Within ML-GGA-PBEsol, the (100) face of barium yttrium protactinium oxide (Ba2YPaO6) (Fm-3m) is found to have an ionization potential of 4.09 eV.

Within ML-HSE06 + spin-orbit coupling, the junction between In0.25Al0.1875Ga0.5625As and GaAs0.875Sb0.125 on AlAs0.125Sb0.875(001) (remark: this method failed a lab check) is found to have an electron barrier from the first layer into the second of -0.11 eV.

Within ML-r2SCAN+rVV10, rubidium yttrium bismuth chloride (RbYBiCl7) (P-43m) is found to have a predicted band gap of 4.50 eV.

Within ML-r2SCAN+rVV10, potassium sodium antimonide (K2NaSb) (Cmcm) is found to have a shear modulus of 8.8 GPa.

magnesium hafnium zirconium oxide (Mg2HfZrO6) (R3) was studied in ML-r2SCAN+U (remark: without LO-TO splitting), where its highest zone-center phonon equals 744 cm-1.

Within ML-r2SCAN+rVV10 with HSE06 band edges, ML WSe2 contacted by Cu(110) (remark: this method failed a lab check) is found to have an electron barrier of 0.63 eV.

The (010) face of yttrium zirconium nitride (YZr2N2) (Immm) was studied in ML-r2SCAN meta-GGA, where its surface energy equals 1.46 J/m2.

the KCuO2(010)/BaSi2O5(100) heterojunction was studied in ML-r2SCAN+rVV10 with HSE06 band edges, where its valence offset (film less substrate) equals 0.88 eV.

Within ML-r2SCAN with HSE06 band edges, Cr3Si/GaN(0001) (remark: this method failed a lab check) is found to have an electron barrier of 0.74 eV.

Y3SbO3 (10-1) (C2/m) was studied in ML-r2SCAN meta-GGA, where its surface energy equals 0.83 J/m2.

Within ML-r2SCAN with HSE06 band edges, Ni_{In} in CdInPS (I212121) (remark: further charges may be stable) is found to have a transition level above valence band (0/-1) of 0.86 eV.

Within ML-HSE06 + spin-orbit coupling, the junction between In0.25Al0.625Ga0.125Sb and In0.125Al0.625Ga0.25Sb on GaSb(001) (remark: this method failed a lab check) is found to have a hole barrier from the first layer into the second of 0.04 eV.